A fitted model's guesses for real and hypothetical materials (not calculations):

| formula | symmetry | theory | remark | result |
|---|---|---|---|---|
| orthorhombic Ca₅Te₃O₁₄ | Cmce | ML-DFT-r2SCAN | - | G 73 GPa |
| TaNb2Sn3Ru6 | P2 | ML-r2SCAN+rVV10 | - | predicted band gap Eg 0.00 eV |
| hexagonal Ta₇PS₁₃ | P6₃ | ML-DFT-r2SCAN | - | predicted band gap Eg 0.00 eV |
| Se₇₅Ge₂₀As₅ glass | - | ML-r2SCAN+D3 | a learned potential made the glass | energy of formation (E_form) -0.10 eV per atom |